Within ML-r²SCAN+rVV10 with HSE06 band edges, P63/mmc MoSe2(0001) contacted by Fm-3m HfN(100) (remark: this method failed a lab check) is found to have a p-SBH of 0.95 eV.

P-3m1 ZrSe2(0001) contacted by P6/mmm HfB2(11-20) was studied in ML-r²SCAN+rVV10 with HSE06 band edges (remark: this method failed a lab check), where its p-SBH equals 0.63 eV.

Within ML-r²SCAN+rVV10 with HSE06 band edges, I-43m Ca4Al6O13(100) contacted by P4/mmm TaRu(111) (remark: this method failed a lab check) is found to have a p-SBH of 4.46 eV.

Within ML-r²SCAN+rVV10 with HSE06 band edges, Fm-3m PbSe(110) contacted by Pm-3m HoHg(100) (remark: this method failed a lab check; 4f levels left out) is found to have a p-SBH of 0.49 eV.

Cmc21 SrBi2Ta2O9(100) contacted by P6/mmm LaZn5(10-10) was studied in ML-r²SCAN+rVV10 with HSE06 band edges (remark: this method failed a lab check), where its p-SBH equals 3.28 eV.

Within ML-r²SCAN+rVV10 with HSE06 band edges, I-42m Cu2CdGeTe4(001) contacted by Im-3m Ir3Ge7(100) (remark: this method failed a lab check) is found to have a p-SBH of 0.33 eV.

C2/c Y2SiO5(11-1) contacted by P63/mmc NiAs(10-10) was studied in ML-r²SCAN+rVV10 with HSE06 band edges (remark: this method failed a lab check), where its p-SBH equals 3.49 eV.

Within ML-r²SCAN+rVV10 with HSE06 band edges, F-43m BN(110) contacted by R-3m Bi(01-12) (remark: this method failed a lab check) is found to have a p-SBH of 3.69 eV.

Within ML-r²SCAN+rVV10 with HSE06 band edges, P-3m1 SrMg2P2(0001) contacted by P4/mmm MnAl(201) (remark: this method failed a lab check) is found to have a p-SBH of 1.49 eV.

Within ML-r²SCAN+rVV10 with HSE06 band edges, Pm-3m SrTiO3(100) contacted by I4/mcm TiSb2(101) (remark: this method failed a lab check) is found to have a p-SBH of 3.14 eV.

Fm-3m Pt(111) on R-3m Bi2Te2Se(0001) was studied in ML-r²SCAN+rVV10 with HSE06 band edges (remark: this method failed a lab check), where its p-SBH equals 0.75 eV.

Cmcm Zr3AlN(001) on Pa-3 FeS2(100) was studied in ML-r²SCAN+rVV10 with HSE06 band edges (remark: this method failed a lab check), where its p-SBH equals 1.87 eV.